Formula	Space group	Case	Functional	Remark	Result
BaSi2O2N2	No. 60	P_Si defect	ML-hybrid DFT (HSE06)	further charges may be stable	transition level above valence band (+1/0) 4.42 eV
I4_1/a CaWO4 (001) on a C2/c YNbO4 (010) substrate	-	-	ML-r²SCAN+rVV10 with HSE06 band edges	-	valence offset (film less substrate) -0.22 eV
WSnSi(001) surface	No. 107	-	an ML model of the study of adsorption in HSE06 (starting from r²SCAN's structures)	-	adsorption energy of H by HSE06 -0.54 eV
Mn7NiBi4Sb4	C2/m	-	ML-DFT (r2SCAN)	-	formation energy -0.11 eV/atom
CaVCo4(041) surface	No. 55	-	ML-DFT (r2SCAN)	-	work function 3.55 eV
BiOF(001) surface	No. 19	-	ML-r²SCAN+D4	-	surface energy 0.39 J/m2
Na2Ge3P3	No. 12	As_Ge defect	ML-r²SCAN+rVV10 with HSE06 band edges	further charges may be stable	transition level above valence band (+1/0) 1.14 eV
C4H6O3	P21/c	(112) surface	ML-DFT (r2SCAN)	-	ionization energy 6.52 eV
Na2B2Si3O10·2H2O	Fdd2	-	ML-hybrid DFT (HSE06)	-	electronic permittivity 2.24
Sc2Se2S(131) surface	No. 12	from the bulk band edges	ML-DFT (r2SCAN)	-	ionization energy 5.48 eV
amorphous Si46Al22La18Y14 oxide	-	-	ML-r²SCAN with HSE06's shift	a learned potential made the glass; this method failed a lab check	estimated Tauc gap 6.46 eV
RuSe2	No. 160	Se_Ru + Ru_Se antisite pair, charge: 0	ML-r²SCAN+rVV10	-	energy to exchange two nearby atoms 5.00 eV
Zn2V2O7	No. 15	-	ML-DFT (r2SCAN)	-	electronic permittivity by r2SCAN 4.13
K2Li12Te7	P-3	-	ML-hybrid DFT (HSE06)	-	estimated band gap 3.14 eV
LiZrGa2(110) surface	No. 123	-	ML-DFT (r2SCAN)	-	surface energy 1.39 J/m2
Ti3N(310) surface	No. 86	-	ML-DFT (r2SCAN)	-	surface energy 2.40 J/m2
amorphous Zn61Sb26Al13 oxide	-	-	ML-DFT (r2SCAN)	a learned potential made the glass	static dielectric constant 13.3
RuSi	No. 198	P_Si defect	ML-r²SCAN with HSE06 band edges	further charges may be stable	transition level above valence band (+1/0) 0.69 eV
single-layer InSe contacted by Cu (110)	-	-	ML-r²SCAN+rVV10 with HSE06 band edges	this method failed a lab check	electron barrier 0.18 eV
P4_2/mnm GeO2 (100) on a Fm-3m KCl (100) substrate	-	-	ML-r²SCAN+rVV10 with HSE06 band edges	-	valence offset (film less substrate) -1.45 eV
amorphous Ta77B17Al6 oxide	-	-	ML-r²SCAN+rVV10	a learned potential made the glass	formation energy -2.95 eV/atom
YZr on amorphous Al2O3 with 4.5 O/nm² between them	-	-	ML-DFT (r2SCAN)	a learned potential made the glass; this method failed a lab check	effective work function 3.32 eV
Ti2V4Fe2Mo2O11	P-1	-	ML-r²SCAN+U	-	shear modulus 78 GPa
SrCa3Gd2IrO9	No. 14	-	ML-DFT (r2SCAN)	-	mean electron effective mass 10.1 m_e
NaSnBi3	No. 160	-	ML-r²SCAN+rVV10	-	estimated band gap 0.00 eV
I4/mmm Hf3Te2(001) on R3m Sb2TeSe2(0001)	-	-	ML-r²SCAN+rVV10	this method failed a lab check	work of separation 0.31 J/m²
two-layer YPdP2Se6 slab	-	-	ML-r²SCAN+rVV10	this method failed a lab check	work of separation 0.267 J/m²
InAlP (25% In)/ZnMgSe (68.75% Zn), (110) orientation, at the in-plane lattice constant of ZnS0.625Te0.375	-	-	ML-HSE06+SOC	this method failed a lab check	electron barrier from the first layer into the second 0.06 eV
Ba2Ti4O9F2	No. 12	Ag_i defect, defect formation energy minimized over growth conditions	ML-r²SCAN with HSE06 band edges	further charges may be stable	formation energy with Fermi level in mid gap 1.99 eV
YNiZn	No. 186	-	ML-DFT (r2SCAN)	-	formation energy -0.39 eV/atom
amorphous Ga24.6Pb19.3O56.1	-	-	ML-r²SCAN+rVV10	a learned potential made the glass	Young's modulus 45.6 GPa
BaSiAs2	No. 122	Si_Ba + Ba_Si antisite pair, charge: 0	ML-DFT (r2SCAN)	-	energy to exchange two nearby atoms 4.13 eV